Machine-learning estimates, not calculations

fcc Rh (100) deposited on orthorhombic Na<sub>2</sub>S<sub>5</sub> (001); ML-estimated r2SCAN+rVV10 (remark: this method failed a lab check: work of separation); work of separation: 2.83 J/m²
Pm-3m Ni3Ge(110) on Fd-3m Ge(110); ML-estimated r2SCAN+rVV10 (remark: this method failed a lab check: work of separation); work of separation: 3.66 J/m²
cubic CaF<sub>2</sub> (110) deposited on half-Heusler LiZnN (110); ML-estimated r2SCAN+rVV10; work of separation: 0.99 J/m²
hexagonal Pm (0001) deposited on L21 Co<sub>2</sub>FeAl (111); ML-estimated r2SCAN+rVV10; work of separation: 3.95 J/m²
Ga (010)/IrO<sub>2</sub> (101) interface; ML-estimated r2SCAN+rVV10 (remark: this method has passed no lab check, and failed one on pairs that react); work of separation: 3.17 J/m²
cubic ZnS (110) deposited on rhombohedral NaInSe<sub>2</sub> (10-14); ML-estimated r2SCAN+rVV10; work of separation: 0.58 J/m²
cubic MgAg (111) deposited on α-Th (111); ML-estimated r2SCAN+rVV10; work of separation: 2.11 J/m²
cubic LuPd (100) deposited on pyroxene-type BiGaO<sub>3</sub> (001); ML-estimated r2SCAN+rVV10 (remark: this method failed a lab check: work of separation); work of separation: 2.75 J/m²